Ge/Zn0.5625Hg0.4375S heterojunction, coherently strained to (001)-oriented GaAs by ML-HSE06 + spin-orbit coupling (remark: this method failed a lab check) => band offset VBM(Ge) − VBM(Hg0.4375Zn0.5625S) 1.48 eV
AlSb/Zn0.75Cd0.25Te on InAs(110) by ML-HSE06 + spin-orbit coupling (remark: this method failed a lab check) => band offset VBM(AlSb) − VBM(Zn0.75Cd0.25Te) 0.39 eV
Ga0.375In0.625As/CdTe0.5Se0.5 heterojunction, coherently strained to (001)-oriented InP by ML-HSE06 + spin-orbit coupling (remark: this method failed a lab check) => band offset VBM(In0.625Ga0.375As) − VBM(CdSe0.5Te0.5) 0.09 eV
In0.3125Ga0.6875As0.75P0.25/Al0.375Ga0.625As0.75Sb0.25 heterojunction, coherently strained to (001)-oriented InP by ML-HSE06 + spin-orbit coupling (remark: this method failed a lab check) => band offset VBM(In0.3125Ga0.6875As0.75P0.25) − VBM(Al0.375Ga0.625As0.75Sb0.25) -0.09 eV